Machine-learning estimates, not calculations

| crystal | system | method | remark | (-1/-2) level measured from the valence band maximum [eV] |
|---|---|---|---|---|
| 3C-SiC | Al on Si's site next to Zn on C's site | ML-predicted HSE06 | shallow levels aren't counted | 1.85 |